Values estimated by a neural network for materials that may not exist (not first-principles results):

ML-HSE06 hybrid DFT gives a (110)-oriented surface of K2RbNiF6 [I4/mmm] (from the bulk band edges) an ionization potential of 6.65 eV.
ML-r2SCAN meta-GGA predicts that Sc12Cu2Ag9Pt [P4/mmm] has an E_form of -0.36 eV/atom.
ML-r2SCAN meta-GGA predicts that the (110) surface of K5Ir2O10 [C2221] (from the bulk band edges) has an ionization potential of 4.36 eV.
ML-r2SCAN with HSE06's shift gives a-Te–S (86 at.% Te and 14 at.% S) (remark: a learned potential made the glass; this method failed a lab check) a predicted Tauc gap energy ET of 0.50 eV.
ML-r2SCAN meta-GGA gives Cu2ZnTiS4 [I-4] an average lattice thermal conductivity κL at room temperature without isotope scattering (Boltzmann transport equation, r2SCAN) of 5.0 W/(m·K).
ML-r2SCAN meta-GGA predicts that TlHTeO4 [P4212] has an electron effective mass of 0.87 m0.
ML-r2SCAN+rVV10 predicts that SrGe2F6 [C2/m] has a mh* of 2.76 m0.
ML-r2SCAN with HSE06's shift gives a-Ge–Sb–S (26 at.% Ge, 30 at.% Sb and 44 at.% S) (remark: a learned potential made the glass; this method failed a lab check) a predicted Tauc gap energy ET of 0.76 eV.